# Learned estimates of DFT results (not first-principles results)

With ML-r²SCAN, we obtain for Hf5Co6Zn (Immm) an enthalpy of formation of -0.3 eV per atom.
With ML-r²SCAN+D3, we obtain for glassy Ga13Si22Te12Se53 (remark: a learned potential made the glass) a formation energy E_f of -0.4 eV per atom.
Calculations on LiCeZrO4 (P4/nmm, no. 129) with ML-r²SCAN yield an enthalpy of formation of -3.4 eV per atom.
With ML-HSE, we obtain for an As_Si center in SiSeS (P21/c, no. 14) (remark: further charges may be stable) a transition level ε(-1/0) measured from the VBM of 1.9 eV.
Calculations on NdHo3Se6 (P21/m, no. 11) with ML-r²SCAN (remark: 4f levels left out) yield an estimated energy band gap of 1.0 eV.
With ML-r²SCAN+rVV10, we obtain for the Sb (0001)–VN (110) interface (remark: this method failed a lab check) an interface separation energy of 1.2 J m-2.
With ML-r²SCAN+rVV10 with HSE06 band edges, we obtain for Na3Sb (0001) [P63/mmc]/Sm2O2S (01-11) [P-3m1] (remark: 4f levels left out) a VBM of Na3Sb relative to Sm2O2S of 2.4 eV.
Calculations on CuPd(110) on BN(110) (zinc blende structure) with ML-r²SCAN+rVV10 (remark: this method failed a lab check) yield an interface separation energy of 1.6 J m-2.
Calculations on the Ca–Al antisite pair in Ca6Al23 (Fm-3m, no. 225) (charge: 0) with ML-r²SCAN yield a formation energy of a close antisite pair of 1.8 eV.
With ML-r²SCAN+rVV10 with HSE06 band edges, we obtain for Pm-3m CsPbF3(100) on Pnma CsPbBr3(010) a VBM of CsPbF3 relative to CsPbBr3 of -0.2 eV.
With ML-HSE, we obtain for Na2BaF4 (C2, no. 5) an estimated energy band gap of 8.3 eV.
Calculations on Hf3SeSn4O12 (Cc, no. 9) with ML-r²SCANh yield an ε(0) of 20.
Calculations on Ta9Nb14Ge2B18W6 (Cmmm) with ML-r²SCAN yield an enthalpy of formation of -0.7 eV per atom.
Calculations on Ba2TlGa4 (I4/mmm, no. 139) with ML-r²SCAN+U yield a shear modulus G of 20 GPa.
Calculations on vacancy-mediated nitrogen self-diffusion in Y13N15 (Cmmm, no. 65) (ion charge: 3, path: the easiest) with ML-r²SCAN on a learned potential's paths yield an activation energy for migration of 1.5 eV.
Calculations on AgZn5Al4 (C2/m, no. 12) with ML-r²SCAN yield a bulk modulus K of 87 GPa.